Crystal; Space group; Theory; Bulk over shear modulus
La5Mn2In; Immm; ML-r2SCAN meta-GGA; 2.0
Sc3Fe5O12; P-421m; ML-r2SCAN meta-GGA; 2.5
MnGeSe4; P2/m; ML-r2SCAN+rVV10; 1.9
Ca4Mn3Ga; Pmm2; ML-r2SCAN meta-GGA; 1.6
In15SiO24; R-3; ML-r2SCAN meta-GGA; 2.6
YTb5; Cm; ML-r2SCAN meta-GGA; 1.5
MgPd2Hf; Fm-3m; ML-r2SCAN meta-GGA; 3.0
MgPt5Ti2; I4/mmm; ML-r2SCAN meta-GGA; 2.3
Er3TiAl8; R3m; ML-r2SCAN meta-GGA; 1.21
Hf3Fe2Ge3; Cmcm; ML-r2SCAN meta-GGA; 1.8
Sc2Te3; Fddd; ML-r2SCAN+rVV10; 1.5
Ni7Au; Fm-3m; ML-r2SCAN meta-GGA; 2.4
Sc3Rh2Si4; Pnma; ML-r2SCAN meta-GGA; 1.8
Fe2W4O15; P-1; ML-r2SCAN meta-GGA; 1.4
NbZr3Mn8; R3m; ML-r2SCAN meta-GGA; 1.00
Ba3SrLaY3SiGe3; Pmm2; ML-r2SCAN meta-GGA; 1.8
GdAu3As2; C2/m; ML-r2SCAN meta-GGA; 4.4
Si16OS31; C2; ML-r2SCAN meta-GGA; 1.4
C4H6Cl2N2ORh; P-1; ML-r2SCAN+rVV10; 2.4
Ca4Ce3Sn3SbO15; P-1; ML-r2SCAN+U; 2.0
BaIn2Si2; Cmcm; ML-r2SCAN meta-GGA; 1.8
CaTiO3; P1; ML-r2SCAN+U; 2.0
Li2Ga2Se3S; P2221; ML-r2SCAN meta-GGA; 2.0
Pd3B; P6322; ML-r2SCAN meta-GGA; 4.0
Ca2InGa2; P4/mbm; ML-r2SCAN meta-GGA; 1.5
Ca3NF3; Pm-3m; ML-r2SCAN meta-GGA; 1.4
Ba4AgIn5; P4/mmm; ML-r2SCAN meta-GGA; 1.8
CaCu4Ir2Au2; P2; ML-r2SCAN+rVV10; 3.1
ZnSb2; P21/c; ML-r2SCAN+rVV10; 1.9
AgScTiSe4; Imma; ML-r2SCAN meta-GGA; 3.4
Y13Al2; P-1; ML-r2SCAN meta-GGA; 1.7
Y3P2Hf; P-3m1; ML-r2SCAN meta-GGA; 1.6